Values estimated by a neural network.

Q: What does ML-r²SCAN+rVV10 give for the (102) surface of HfCoS3 (Pnma)?
A: The surface energy per unit area is 0.69 J m-2.

Task: estimate the ML-DFT (r2SCAN) result for a Sc₂NbO₈Se₂Cl(1 0 0) slab (P2₁).
Answer: surface energy per unit area 0.25 J m-2